Estimated by a model fitted to DFT

Formula & Theory & Remark & Result \\
\hline
cubic Ir(100)/SiC(100) [F-43m] junction & ML-estimated r2SCAN+rVV10 & this method failed a lab check: work of separation & work of interfacial separation 6.4 J m-2 \\
cubic Rh(100)/tetragonal Cs2HgO2(001) junction & ML-estimated r2SCAN+rVV10 & this method failed a lab check: work of separation & work of interfacial separation 0.62 J m-2 \\
P63/mmc Zn(10-10) on P-1 Mg2V2O7(010) & ML-estimated r2SCAN+rVV10 & this method failed a lab check: work of separation & work of interfacial separation 0.47 J m-2 \\
I4/mcm Ir3Si(110) on P63/mmc Be(0001) & ML-estimated r2SCAN+rVV10 & - & work of interfacial separation 5.4 J m-2 \\
tetragonal V3B2(100)/TiSi2(010) [Fddd] junction & ML-estimated r2SCAN+rVV10 & - & work of interfacial separation 4.58 J m-2 \\
P63/mmc Zr3Al3C5(0001) on Pnma NiGe(001) & ML-estimated r2SCAN+rVV10 & - & work of interfacial separation 2.42 J m-2 \\
Be(0001)/KCl(110) interface & ML-estimated r2SCAN+rVV10 & this method failed a lab check: a work of adhesion's change between two substrates & work of separation (WoS) 0.37 J m-2 \\
Im-3m Ta(110) on Fm-3m CoSi2(111) & ML-estimated r2SCAN+rVV10 & - & work of interfacial separation 4.38 J m-2 \\
orthorhombic Ti9Se2(010)/cubic Ca(111) junction & ML-estimated r2SCAN+rVV10 & - & work of interfacial separation 1.6 J m-2 \\
Fm-3m DyH2(110) on Pm-3m CsCl(110) & ML-estimated r2SCAN+rVV10 & this method failed a lab check: work of separation & work of interfacial separation 0.33 J m-2 \\
cubic CsPbBr3(110)/cubic MgAl2O4(110) junction & ML-estimated r2SCAN+rVV10 & - & work of interfacial separation 0.64 J m-2 \\
tetragonal Pd4S(100)/hexagonal V2AlC(0001) junction & ML-estimated r2SCAN+rVV10 & - & work of interfacial separation 5.19 J m-2 \\
Fd-3m TiW(110) [bcc (110)] on Pmn21 TaIrTe4(001) & ML-estimated r2SCAN+rVV10 & - & work of interfacial separation 1.62 J m-2 \\
orthorhombic Pd2B(110)/tetragonal Ba2ZnN2(110) junction & ML-estimated r2SCAN+rVV10 & this method failed a lab check: work of separation & work of interfacial separation 1.46 J m-2 \\
tetragonal CrO2(100)/tetragonal MnF2(100) junction & ML-estimated r2SCAN+rVV10 & this method failed a lab check: work of separation & work of interfacial separation 1.16 J m-2 \\
cubic LaRu2(110)/orthorhombic Cs2Se3(010) junction & ML-estimated r2SCAN+rVV10 & this method failed a lab check: work of separation & work of interfacial separation 1.62 J m-2 \\